crystal  symmetry  case  functional  result
NaLi7W2O10  P-1  -  ML-r2SCAN+U  shear modulus 54 GPa
Ga7BP8  F-43m  B migration by the interstitial mechanism, charge: 3, path: the easiest  ML-r2SCAN on a learned potential's paths  migration barrier 1.29 eV